Machine-learning estimates for real and hypothetical materials.

We ran ML-DFT-r2SCAN on Sc2AlCrS6 (P2_1/c, no. 14) and found that its B is 91 GPa. When TiFe2Co2Sn3 (P2_1, no. 4) is calculated with ML-DFT-r2SCAN, the B is 110 GPa. We ran ML-DFT-r2SCAN on YPtGa (Pnma, no. 62) and found that its B is 118 GPa. We ran ML-DFT-r2SCAN on CoZr9Sb2 (P4/mmm, no. 123) and found that its B is 105 GPa. When SrAu8Cu4 (I4/mmm) is calculated with ML-DFT-r2SCAN, the B is 124 GPa. When Ba4In3Ga6Si4C2 (C2/m) is calculated with ML-DFT-r2SCAN, the B is 52 GPa. We ran ML-DFT-r2SCAN on Ti2Ga2Al (P4/m) and found that its B is 122 GPa. We ran ML-DFT-r2SCAN on Mg9CuSn2 (P-1, no. 2) and found that its B is 45 GPa. When Ba8Ir7PdRh4 (I4mm, no. 107) is calculated with ML-r²SCAN+rVV10, the B is 60 GPa. When Al3O3(PO4) (P31m, no. 157) is calculated with ML-DFT-r2SCAN, the B is 169 GPa. When Rb2SrV2O7 (P4_2/mnm, no. 136) is calculated with ML-r²SCAN+U, the B is 41 GPa. We ran ML-DFT-r2SCAN on BeSnP2 (I-42d, no. 122) and found that its B is 79 GPa. When AcMgZn3CuSb5 (P1) is calculated with ML-DFT-r2SCAN, the B is 53 GPa. When PdSnGe (F-43m) is calculated with ML-DFT-r2SCAN, the B is 97 GPa. We ran ML-r²SCAN+rVV10 on BaAl2F8 (P2/c, no. 13) and found that its B is 75 GPa. When Ba8Mo8O23 (I4/mmm) is calculated with ML-r²SCAN+U, the B is 155 GPa. When Ti3Ni4Sb4 (I-42m, no. 121) is calculated with ML-DFT-r2SCAN, the B is 126 GPa. We ran ML-DFT-r2SCAN on Sr2TiRuO6 (I4/m, no. 87) and found that its B is 193 GPa. We ran ML-DFT-r2SCAN on SnMnTaS4 (Imma, no. 74) and found that its B is 56 GPa. We ran ML-DFT-r2SCAN on YLa5Al2 (Pbam, no. 55) and found that its B is 37 GPa. When Co4Ni3Pt (R3m, no. 160) is calculated with ML-DFT-r2SCAN, the B is 222 GPa. When Ru5SeSi2 (I4/mcm, no. 140) is calculated with ML-DFT-r2SCAN, the B is 192 GPa. When Zr5Mg4Pd4 (I4/m, no. 87) is calculated with ML-DFT-r2SCAN, the B is 100 GPa. When La2RuIr3Ga4 (P-4m2, no. 115) is calculated with ML-DFT-r2SCAN, the B is 136 GPa. We ran ML-DFT-r2SCAN on Ti3Rh4Mn8 (Fm-3m, no. 225) and found that its B is 132 GPa. We ran ML-DFT-r2SCAN on Ca6Bi2O11 (P1, no. 1) and found that its B is 103 GPa. When Sr4TaFe2SbO12 (P21/c) is calculated with ML-r²SCAN+U, the B is 169 GPa. We ran ML-DFT-r2SCAN on Th4Mg5Ag2Pd9 (P4/m, no. 83) and found that its B is 101 GPa. When VAl4 (I4/m) is calculated with ML-DFT-r2SCAN, the B is 106 GPa. When V4Sn5Pd2 (P2/m, no. 10) is calculated with ML-DFT-r2SCAN, the B is 89 GPa. When CaSb2O4 (C2/m, no. 12) is calculated with ML-r²SCAN+rVV10, the B is 27 GPa. We ran ML-r²SCAN+U on Na3Ni3TeO8 (C2/m, no. 12) and found that its B is 95 GPa.